Within ML-r²SCAN, Ra6HfTi3Pb4O21 (space group #2) is found to have a shear modulus of 73 GPa.
CsSr2GeO4F (space group #140) was studied in ML-r²SCAN (remark: without LO-TO splitting), where its highest optical phonon frequency at Γ equals 739 cm^-1.